Rough figures, taken from calculations and perturbed at random

| compound | system | method | remark | ε(0/-1) above the valence band maximum [eV] |
|---|---|---|---|---|
| polar orthorhombic HfO2 | vacancy on the O sublattice with N on the O sublattice as its nearest neighbour | approximate HSE06 | a level of N_O–v_O may be missing | 3.65 |